Machine-learning estimates for possibly hypothetical materials (not calculations)

Task: estimate the ML-r2SCAN+rVV10 with HSE06 band edges result for F-43m BN(110) on P63/m Si3N4(10-10).
Answer: valence-band edge of BN above that of Si3N4 -0.44 eV

Task: estimate the ML-r2SCAN+rVV10 with HSE06 band edges result for Cmc21 BaMgF4(010) on P63/mmc WSe2(0001), fit 2.
Answer: valence-band edge of BaMgF4 above that of WSe2 -4.98 eV

Task: estimate the ML-r2SCAN+rVV10 with HSE06 band edges result for tetragonal BaO2(110)/TiO2(110) [P4_2/mnm].
Answer: valence-band edge of BaO2 above that of TiO2 1.91 eV

Q: What does ML-r2SCAN+rVV10 with HSE06 band edges give for layered antiperovskite Na4OI2(001)/orthorhombic RuP2(010)?
A: The valence-band edge of Na4OI2 above that of RuP2 is -0.13 eV.

Task: estimate the ML-r2SCAN+rVV10 with HSE06 band edges result for tetragonal CuAlS2(110)/cubic FeSi(110).
Answer: valence-band edge of CuAlS2 above that of FeSi -0.67 eV

Task: estimate the ML-r2SCAN+rVV10 with HSE06 band edges result for trigonal Tm2O2S(0001)/orthorhombic Zn2SnO4(101) [spinel (111)] (remark: 4f levels left out).
Answer: valence-band edge of Tm2O2S above that of Zn2SnO4 0.92 eV

Task: estimate the ML-r2SCAN+rVV10 with HSE06 band edges result for orthorhombic OsAs2(101)/cubic Ge(100), fit 3.
Answer: valence-band edge of OsAs2 above that of Ge -0.57 eV

Task: estimate the ML-r2SCAN+rVV10 with HSE06 band edges result for tetragonal InGaAs2(001) [zincblende (100)]/tetragonal BaMoO4(001).
Answer: valence-band edge of InGaAs2 above that of BaMoO4 4.58 eV